MgSi₄O₉ (P321, #150), neutral oxygen vacancy (V_O), O-rich by ML-r²SCAN → formation energy 5.8 eV
TiHf₂C₃ (I4/mmm, #139), neutral carbon vacancy (V_C), C-rich by ML-r²SCAN → formation energy 0.8 eV
Hg₂Rb₄PoSe (I4₁/amd, #141), neutral selenium vacancy (V_Se), Se-rich by ML-r2SCAN+rVV10 → formation energy 3.7 eV
C₁₄H₄S₁₂ (P1̄, #2), neutral carbon vacancy (V_C), C-rich by ML-r2SCAN+rVV10 → formation energy 0.2 eV
Pu₂UTl₂S₆ (I4/mmm, #139), neutral sulfur vacancy (V_S), S-rich by ML-r2SCAN+rVV10 → formation energy 3.6 eV
In₂ZnSe₄ (Fd3̄m, #227), neutral indium vacancy (V_In), In-rich by ML-r²SCAN → formation energy 4.2 eV
Ca₁₀As₂Se₇ (P1̄, #2), neutral selenium vacancy (V_Se), Se-rich by ML-r²SCAN → formation energy 5.0 eV
TiSi₂ (P4/mmm, #123), neutral silicon vacancy (V_Si), Si-rich by ML-r²SCAN → formation energy 1.2 eV
ZnSe (Pnma), neutral Zn vacancy, Zn-rich by ML-r2SCAN+rVV10 → formation energy 2.7 eV
LiSrN (P42/mmc), neutral N vacancy, N-rich by ML-r²SCAN → formation energy 2.0 eV
Cd₃Na₂S₆ (P4̄m2, #115), neutral sulfur vacancy (V_S), S-rich by ML-r2SCAN+rVV10 → formation energy 0.1 eV
Zn₃AuNi₂ (C2/m, #12), neutral gold vacancy (V_Au), Au-rich by ML-r²SCAN → formation energy 0.9 eV
Ca₅Ga₃Cr₃ (P6₃/mmc, #194), neutral chromium vacancy (V_Cr), Cr-rich by ML-r²SCAN → formation energy 0.6 eV
Ru₂Y (P6₃/mmc, #194), neutral yttrium vacancy (V_Y), Y-rich by ML-r²SCAN → formation energy 3.6 eV
CaGa₃O₁₃P₃ (P2₁/m, #11), neutral phosphorus vacancy (V_P), P-rich by ML-r2SCAN+U → formation energy 12.9 eV
WLu₂O₆ (P2/c, #13), neutral oxygen vacancy (V_O), O-rich by ML-r²SCAN → formation energy 5.7 eV